Machine-learning estimates, not calculations

Compound	Method	Remark	Work of separation [J/m²]
Pm-3m ScPt (111) covered by P4/mmm MnIr (110)	surrogate r²SCAN+rVV10	-	3.72
R-3c sodium nitrate (0001) covered by I4/mmm indium (101)	surrogate r²SCAN+rVV10	this method failed a lab check: work of separation	0.27
I4<sub>1</sub>/a strontium molybdate (001) covered by Fd-3m ZrMo<sub>2</sub> (100)	surrogate r²SCAN+rVV10	this method failed a lab check: work of separation	2.47
Pm-3m HoHg (111) covered by Fm-3m thorium mononitride (100)	surrogate r²SCAN+rVV10	-	1.97
Cmcm Zr<sub>3</sub>AlN (021) covered by Pm-3m HfRu (110)	surrogate r²SCAN+rVV10	-	3.87
Pm-3m TiRu (111) covered by C2/m Hf<sub>2</sub>Te (001)	surrogate r²SCAN+rVV10	-	2.49
Pnma calcium stannate (010) covered by F-43m aluminum arsenide (100)	surrogate r²SCAN+rVV10	-	2.44
Pnma yttrium scandate (100) covered by Fm-3m copper (110)	surrogate r²SCAN+rVV10	this method failed a lab check: work of separation	1.3
P4<sub>3</sub>2<sub>1</sub>2 yttrium pyrogermanate (001) covered by I4/mmm tungsten disilicide (001)	surrogate r²SCAN+rVV10	this method failed a lab check: work of separation	1.55
F-43m aluminum antimonide (100) covered by F-43m boron phosphide (100)	surrogate r²SCAN+rVV10	-	2.64
Pm-3m Cu<sub>3</sub>Au (111) covered by P6/mmm niobium diboride (0001)	surrogate r²SCAN+rVV10	-	3.98
Pm-3m BaMoO3(111) on P63/mmc MoS2(0001)	surrogate r²SCAN+rVV10	this method failed a lab check: work of separation	2.25
Fm-3m magnesium silicide (110) covered by Imm2 Cu<sub>2</sub>SnTe<sub>3</sub> (010)	surrogate r²SCAN+rVV10	this method failed a lab check: work of separation	1.25
I4/mcm ditungsten boride (101) covered by P6<sub>3</sub>22 nickel nitride (10-11)	surrogate r²SCAN+rVV10	-	5.35
P4<sub>2</sub>/mnm magnesium antimonate (001) covered by P-6m2 niobium nitride (10-10)	surrogate r²SCAN+rVV10	this method failed a lab check: work of separation	1.98
I-42d CaGeN<sub>2</sub> (001) covered by R-3m bismuth telluride (0001)	surrogate r²SCAN+rVV10	-	0.49